Q: What does ML-r²SCAN+U give for MnSbPoO6 (space group Cc, no. 9)?
A: The shear modulus is 64 GPa.

Task: estimate the ML-r²SCAN+rVV10 result for Ta8AlGaFe5Ru5 (space group P4/mmm, no. 123).
Answer: shear modulus 108 GPa

Q: What does ML-r²SCAN+rVV10 give for MgCoCrNbO6 (space group Pna21, no. 33)?
A: The shear modulus is 75 GPa.

Q: What does ML-r²SCAN+rVV10 give for NiSe4 (space group C2/m, no. 12)?
A: The shear modulus is 17.5 GPa.

Task: estimate the ML-r²SCAN result for Hf6CSb (space group P-31c, no. 163).
Answer: shear modulus 61 GPa

Q: What does ML-r²SCAN give for K2Ti5Ni3Bi4O20 (space group P-1)?
A: The shear modulus is 42.4 GPa.

Task: estimate the ML-r²SCAN result for Ni2RhPdGe2 (space group P4mm, no. 99).
Answer: shear modulus 59 GPa

Q: What does ML-r²SCAN give for ordered Mg0.5Hg0.5SnSb2 (space group I-4, no. 82)?
A: The shear modulus is 19.2 GPa.

Task: estimate the ML-r²SCAN result for TiIrB2 (space group Pnma, no. 62).
Answer: shear modulus 142 GPa

Q: What does ML-r²SCAN give for CoIr3 (space group Imm2, no. 44)?
A: The shear modulus is 171 GPa.

Q: What does ML-r²SCAN give for Sr5Ta2O10 (space group P21, no. 4)?
A: The shear modulus is 49 GPa.

Q: What does ML-r²SCAN give for Be3SiMoP3 (space group R3m, no. 160)?
A: The shear modulus is 70 GPa.